Surrogate-model predictions

Calculations on Y on Al's site next to interstitial vanadium (V, which isn't a vacancy) in wurtzite AlN in P63mc with ML-estimated hybrid DFT (HSE06) (remark: shallow levels aren't counted) yield a transition level ε(3+/2+) measured from the VBM of 1.51 eV. With surrogate hybrid DFT (HSE06), we obtain for a nearest-neighbor C_Hf–Co_i pair in HfZrO4 in Pc (an ordered alloy) (remark: shallow levels aren't counted) a transition level ε(3+/2+) measured from the VBM of 1.81 eV. Calculations on a nearest-neighbor Fe_Ga–Na_i pair in GaN with ML-estimated hybrid DFT (HSE06) (remark: shallow levels aren't counted) yield a transition level ε(+/0) measured from the VBM of 2.04 eV. With ML-estimated hybrid DFT (HSE06), we obtain for a nearest-neighbor F_N–F_N pair in BN in F-43m (remark: shallow levels aren't counted) a transition level ε(0/2-) measured from the VBM of 5.45 eV. With ML-hybrid DFT (HSE06), we obtain for Ti on Hf's site next to W on Hf's site in HfO2 in Pca21 (remark: shallow levels aren't counted) a transition level ε(-/2-) measured from the VBM of 4.9 eV. With ML-predicted hybrid DFT (HSE06), we obtain for a nearest-neighbor Al_Zn–N_O pair in ZnO (remark: shallow levels aren't counted) a transition level ε(+/0) measured from the VBM of 0.57 eV. Calculations on a nearest-neighbor Re_Zn–F_i pair in InGaZnO4 in P2/m (an ordered alloy) with ML-predicted hybrid DFT (HSE06) (remark: shallow levels aren't counted) yield a transition level ε(2+/+) measured from the VBM of 1.97 eV. Calculations on a nearest-neighbor O_C–Sc_Si pair in 4H-SiC with surrogate hybrid DFT (HSE06) (remark: shallow levels aren't counted) yield a transition level ε(+/0) measured from the VBM of 2.52 eV. With surrogate hybrid DFT (HSE06), we obtain for Ag on Zr's site next to interstitial O in monoclinic ZrO2 in P21/c (remark: shallow levels aren't counted) a transition level ε(-/2-) measured from the VBM of 2.07 eV. Calculations on a nearest-neighbor Ca_Al–N_i pair in alpha-Al2O3 in R-3c with ML-hybrid DFT (HSE06) (remark: shallow levels aren't counted) yield a transition level ε(2+/+) measured from the VBM of 0.88 eV. With ML-predicted hybrid DFT (HSE06), we obtain for Sc on W's site next to a vacancy of W in 2H-WS2 in P63/mmc (remark: shallow levels aren't counted) a transition level ε(-/2-) measured from the VBM of 0.63 eV. With ML-estimated hybrid DFT (HSE06), we obtain for a nearest-neighbor Ta_Ga–Te_As pair in GaAs (remark: shallow levels aren't counted) a transition level ε(2+/+) measured from the VBM of 0.4 eV. With ML-predicted hybrid DFT (HSE06), we obtain for Ge on C's site next to Pt on C's site in C in Fd-3m (remark: shallow levels aren't counted) a transition level ε(0/-) measured from the VBM of 3.18 eV. With ML-estimated hybrid DFT (HSE06), we obtain for a nearest-neighbor As_Zr–P_Zr pair in ZrSiO4 in I41/amd (remark: shallow levels aren't counted) a transition level ε(2-/4-) measured from the VBM of 5.84 eV. Calculations on Ba on Al's site next to interstitial vanadium (V, which isn't a vacancy) in zinc-blende AlAs in F-43m with ML-estimated hybrid DFT (HSE06) (remark: shallow levels aren't counted) yield a transition level ε(+/0) measured from the VBM of 1.08 eV. With surrogate hybrid DFT (HSE06), we obtain for La on Mo's site next to Ti on Mo's site in 2H-MoS2 in P63/mmc (remark: shallow levels aren't counted) a transition level ε(0/-) measured from the VBM of 0.26 eV. Calculations on N on O's site next to W on La's site in hexagonal La2O3 in P-3m1 with surrogate hybrid DFT (HSE06) (remark: shallow levels aren't counted) yield a transition level ε(-/2-) measured from the VBM of 4.6 eV. Calculations on a nearest-neighbor Fe_Be–Cu_i pair in wurtzite BeO in P63mc with estimated hybrid DFT (HSE06) (remark: shallow levels aren't counted) yield a transition level ε(-/2-) measured from the VBM of 8.76 eV. Calculations on a nearest-neighbor La_Ge–Be_i pair in rutile GeO2 in P42/mnm with estimated hybrid DFT (HSE06) (remark: shallow levels aren't counted) yield a transition level ε(2+/+) measured from the VBM of 0.23 eV. With ML-hybrid DFT (HSE06), we obtain for interstitial Mn next to interstitial Mn in zinc-blende GaSb in F-43m (remark: shallow levels aren't counted) a transition level ε(2+/+) measured from the VBM of 0.34 eV. Calculations on a nearest-neighbor Sb_In–C_i pair in InP with surrogate hybrid DFT (HSE06) (remark: shallow levels aren't counted) yield a transition level ε(2+/+) measured from the VBM of 0.42 eV. Calculations on a nearest-neighbor C_Ca–Cl_i pair in CaF2 in Fm-3m with surrogate hybrid DFT (HSE06) (remark: shallow levels aren't counted) yield a transition level ε(3-/5-) measured from the VBM of 8.59 eV. Calculations on a nearest-neighbor Br_Te–Be_i pair in CdTe with ML-predicted hybrid DFT (HSE06) (remark: shallow levels aren't counted) yield a transition level ε(3+/+) measured from the VBM of 0.99 eV. Calculations on a nearest-neighbor Be_Si–Va_O pair in zircon-type HfSiO4 with ML-predicted hybrid DFT (HSE06) (remark: shallow levels aren't counted) yield a transition level ε(0/-) measured from the VBM of 5.09 eV. Calculations on a nearest-neighbor C_O–Li_i pair in α-quartz SiO2 with ML-hybrid DFT (HSE06) (remark: shallow levels aren't counted) yield a transition level ε(+/0) measured from the VBM of 3.28 eV.